Machine-learning estimates, not calculations

With ML-r2SCAN+rVV10, we obtain for hexagonal ScB2(11-20) deposited on hexagonal LaSeF(0001) (remark: this method failed a lab check: work of separation) a work of separation of 1 J/m².
With ML-r2SCAN+rVV10, we obtain for Cmce CoGe2(201) on Pm-3m VIr3(110) a work of separation of 4.3 J/m².
With ML-r2SCAN+rVV10, we obtain for tetragonal CoGa3(001) deposited on orthorhombic In4Te3(010) (remark: this method failed a lab check: work of separation) a work of separation of 1 J/m².
Calculations on monoclinic HfTe3(001) deposited on rhombohedral Y2C(10-14) with ML-r2SCAN+rVV10 yield a work of separation of 1.8 J/m².
Calculations on Fm-3m Rb2Se(111) on P63/mmc BaAgSb(0001) with ML-r2SCAN+rVV10 yield a work of separation of 0.7 J/m².
With ML-r2SCAN+rVV10, we obtain for orthorhombic Co2Si(001) deposited on tetragonal NbPd3(101) a work of separation of 5.2 J/m².
With ML-r2SCAN+rVV10, we obtain for C15 NdMg2(110) deposited on cubic RbCaF3(110) (remark: this method failed a lab check: work of separation) a work of separation of 1.1 J/m².
With ML-r2SCAN+rVV10, we obtain for hexagonal Mg(0001) deposited on rock-salt HgPo(100) a work of separation of 1.2 J/m².
With ML-r2SCAN+rVV10, we obtain for orthorhombic Sr2Nb2O7(010) deposited on PbFCl-type NdSF(001) a work of separation of 0.7 J/m².
With ML-r2SCAN+rVV10, we obtain for Pm-3m KMgF3(110) on Pnma Bi2S3(100) a work of separation of 0.5 J/m².
With ML-r2SCAN+rVV10, we obtain for R-3m RbLuO2(0001) on P-3m1 MgAl2C2(0001) a work of separation of 0.2 J/m².
With ML-r2SCAN+rVV10, we obtain for tetragonal Ti5Te4(110) deposited on bcc W(110) a work of separation of 2.4 J/m².